Estimates, from a fitted model

# ML-estimated electronic dielectric constant; ML-estimated formation energy [eV atom⁻¹]; ML-estimated thermal conductivity [W/(cm K)]
V4Hf2CO16 = 3.61 -2.62 0.0298
WS3 = 8.6 -0.53 0.084
H2Te = 4.30 0.10 0.0476
Tb2CdO4 = 3.95 -3.12 0.0294
Te0.2C0.8F4 = 1.97 -1.88 0.0117
Mg2Mn2Co12O22 (space group R-3m) = 6.2 -1.59 0.069
SbF5 (space group P63/mmc) = 2.03 -2.26 0.0240
PbBr3Cl = 4.56 -0.67 0.00429
Ba1.6Sr0.4Fe0.97Te0.87O6 = 4.46 -2.36 0.0293
Pb0.1Sn0.9Te = 45.3 -0.31 0.0214
Br3Cl6Fe2Gd = 3.78 -1.41 0.0112
Mn3Tm4La3P3S9 = 8.1 -1.87 0.0137
Al0.036La0.084Ga0.38In0.5As = 11.8 -0.42 0.0273
AuSeCl3 = 4.81 -0.33 0.0071
Gd1.92Lu0.08Ti2O7 = 5.3 -3.62 0.0174
Ir2BaS4 = 9.0 -0.97 0.0347